Formula & Symmetry & Case & Theory & Result \\
\hline
CoNiP2PdPt & R-3m & (10-14) surface & an ML model of the study of adsorption in HSE06 (starting from r2SCAN's structures) & HSE06 ΔE_ads(C) 3.17 eV \\
Y2Pd9Pt & P4/mmm & (112) surface & ML-RPBE & E_ads(H) from RPBE -0.63 eV \\
MgZrCu4 & F-43m & (311) face & ML-RPBE & CH3 adsorption energy (RPBE) 0.36 eV \\
Co2CrGe & Fm-3m & (110) face & ML-RPBE & E_ads(H) from RPBE -0.73 eV \\
ordered Ga0.4Al0.6As & Pmn21 & (010) face & ML-RPBE & E_ads(H) from RPBE 0.76 eV \\
LiPt2Ga & I4/mmm & (112) face & ML-RPBE & CO adsorption energy (RPBE) -1.34 eV \\
indium digermanate (In2Ge2O7) & P-1 & (010) face & an ML model of the study of adsorption in HSE06+D4 (starting from r2SCAN's structures) & ΔE_ads(H2O) at the HSE06-D4 level -1.03 eV \\
Zr3NbC2N2 & R-3m & (01-15) surface & ML-r2SCAN & meta-GGA (r2SCAN) adsorption energy for *N -0.64 eV \\
CdIr3S6 & R-3 & (0001) surface & ML-r2SCAN & meta-GGA (r2SCAN) adsorption energy for *H -0.47 eV \\
AlTi4C3 & P63/mmc & (10-10) surface & ML-RPBE & E_ads(S) from RPBE -2.63 eV \\
Re4Rh2C & Fd-3m & (100) face & an ML model of the study of adsorption in HSE06 (starting from r2SCAN's structures) & energy of adsorption of CO from the Heyd–Scuseria–Ernzerhof (HSE06) functional -2.31 eV \\
Ti3NiC2 & P63/mmc & (0001) surface & ML-RPBE & OH adsorption energy (RPBE) -2.29 eV \\
Pb2Mn3O8 & C2/m & (100) face & ML-RPBE & E_ads(H) from RPBE -0.25 eV \\
Re3Pd & Pm & (12-1) face & ML-RPBE & E_ads(C) from RPBE 1.15 eV \\
Sc5NiRh4 & P-31m & (0001) face & ML-RPBE & E_ads(H) from RPBE -0.61 eV \\
CaAu2Ga3 & C2/m & (001) surface & ML-RPBE & E_ads(H) from RPBE 0.05 eV \\